formula & symmetry & system & method & remark & result \\
\hline
Sn(100) deposited on MgGa₂O₄(001) (spinel structure) & - & - & ML-r²SCAN+rVV10 with HSE06 band edges & - & electron Schottky barrier 1.5 eV \\
RaGe₄O₉ & #60 & neutral O vacancy, in the oxygen-rich limit & ML-r²SCAN & - & E_f 3.8 eV \\
silver thioarsenate & #31 & Si-on-As substitution & ML-r²SCAN with HSE06 band edges & further charges may be stable & E(-/0) - E_VBM 0.2 eV \\
Pd(111) on RuO2(100) (rutile structure) & - & - & ML-r²SCAN+rVV10 & this method failed a lab check & ideal work of separation 1.8 J m⁻² \\
Si₀.₀₃As₀.₅₈Se₀.₃S₀.₀₉ glass & - & - & ML-r²SCAN+D3 & a learned potential made the glass & formation energy per atom 0.0 eV per atom \\
hexagonal Ru(10-11)/4H SiC(0001)A contact & - & - & ML-r²SCAN+rVV10 with HSE06 band edges & this method failed a lab check & electron Schottky barrier 1.8 eV \\
Ti₃SiC₂ in contact with Ga₂AsSb(001) & - & - & ML-r²SCAN & - & interface energy per unit area -0.7 J m⁻² \\
β-Ta₂N(10-10) grown on rhombohedral NaLuS₂(10-14) & - & - & ML-r²SCAN+rVV10 & this method failed a lab check & ideal work of separation 1.6 J m⁻² \\
Ge2CdSiS4 & Pmc21 & (010) surface & ML-r²SCAN & - & surface energy γ 0.1 J m⁻² \\
Ge₀.₁₃As₀.₂₄Te₀.₆₃ glass & - & - & ML-HSE & a learned potential made the glass & predicted electronic gap not counting tail states 1.3 eV \\
Zn4InAlO7 & P63/mmc & Zn migration by the interstitial mechanism, charge: 2, path: the easiest & ML-HSE06 on a learned potential's paths & - & E_m 0.8 eV \\
Ti₃Ga in contact with BP(001) & - & - & ML-r²SCAN with HSE06 band edges & this method failed a lab check & electron Schottky barrier 0.8 eV \\
GaPt₂ & #139 & - & ML-r²SCAN & - & plasma energy ħω_p 6.9 eV \\
MgCa₇O₈ & #115 & temperature: 300 & ML-r²SCAN & - & Tr(κ_L)/3 of the isotopically pure material at 300 K (BTE, r2SCAN functional) 14 W/mK \\
W₀.₆Hf₀.₂₄Nb₀.₁₆O₂.₆₈ glass & - & - & ML-r²SCAN & a learned potential made the glass & dielectric constant κ (static) 12 \\
RaAl4S7 & Pmn21 & interstitial S & ML-r²SCAN with HSE06 band edges & further charges may be stable & E(-/0) - E_VBM 2.5 eV \\